Sc-O-N glass (N/(N+O) = 0.49); ML-r2SCAN+rVV10 (remark: a learned potential made the glass); Young's modulus 147 GPa
single-layer SnS on a 1T-TaSe2 electrode; ML-r2SCAN+rVV10 with HSE06 band edges (remark: this method failed a lab check); Schottky barrier height for electrons 1.73 eV
triclinic Ta6Cu11Se26 (P-1); ML-r2SCAN+U; incompressibility 22.9 GPa
amorphous Zr95Ca5 oxide; ML-r2SCAN+rVV10 (remark: a learned potential made the glass); Young's modulus 136 GPa
Pt3Cd/ZrO2 stack, with 4.5 O/nm² at the interface; ML-DFT-r2SCAN (remark: a learned potential made the glass); work of separation W_sep without relaxation 2.68 J/m^2
monoclinic FeNaF4 (C2/c); ML-r2SCAN+U; effective hole mass 8.7 m₀
orthorhombic Cu4Ga10ScY (Pmm2); ML-DFT-r2SCAN; Drude plasma frequency 4.78 eV
orthorhombic AuBa9O (Cmmm); ML-DFT-r2SCAN; formation energy -0.60 eV/atom
Ge–Si–S glass (25 at.% Ge, 16 at.% Si and 59 at.% S); ML-r2SCAN+D3 (remark: a learned potential made the glass); formation energy per atom (ΔE_f) -0.40 eV/atom
single-layer WS2 on a NiSi2(111) electrode; ML-r2SCAN+rVV10 with HSE06 band edges (remark: this method failed a lab check); Schottky barrier height for electrons 0.75 eV
monoclinic MnCsPO3F3 (Cc); ML-r2SCAN+U; formation energy -2.74 eV/atom
amorphous Cu93Te7 oxide; ML-r2SCAN+rVV10 (remark: a learned potential made the glass); formation energy per atom (E_form) -1.08 eV/atom